{"formula": "monoclinic palladous nitrate (Pd(NO3)2)", "sg": "No. 14", "case": "palladium vacancy hopping, ion charge: 2, path: the easiest", "xc": "ML-r²SCAN+rVV10 on a learned potential's paths", "migration barrier [eV]": 1.57}
{"formula": "hexagonal tantalum disilicide (TaSi2)", "sg": "No. 180", "case": "silicon vacancy hopping, path: the easiest", "xc": "ML-r²SCAN on a learned potential's paths", "migration barrier [eV]": 0.46}